Q: What does ML-r2SCAN+rVV10 with HSE06 band edges give for Pm-3m ScAl3(100) on I41/a BaWO4(001) (remark: this method failed a lab check)?
A: The electron barrier is 0.97 eV.

Q: What does ML-r2SCAN+rVV10 give for a Lu3YO6(110) slab (Ia-3)?
A: The ionization potential is 5.01 eV.

Q: What does ML-r2SCAN+rVV10 with HSE06 band edges give for a hexagonal Ti(10-10) contact on rhombohedral MgPSe3(0001), lattice match 2 (remark: this method failed a lab check)?
A: The electron barrier is 1.60 eV.

Task: estimate the ML-r2SCAN+rVV10 result for a-In2O3-Ga2O3-SiO2-SnO2 (molar ratio 25:22.1:27.9:25) (remark: a learned potential made the glass).
Answer: Young's modulus 103 GPa

Task: estimate the ML-hybrid DFT (HSE06) result for TaNb2Ni14N11 (P42/mnm).
Answer: estimated band gap 0.00 eV

Q: What does ML-DFT (r2SCAN) give for In12TiO20 (I23) (remark: without LO-TO splitting)?
A: The highest zone-center phonon is 721 cm-1.

Q: What does ML-DFT (r2SCAN) give for La2AuGa7 (Imm2)?
A: The formation energy is -0.61 eV/atom.

Q: What does ML-hybrid DFT (HSE06) give for the O_i defect in HgHfO3 (R-3) (remark: further charges may be stable)?
A: The transition level above valence band (+1/0) is 0.71 eV.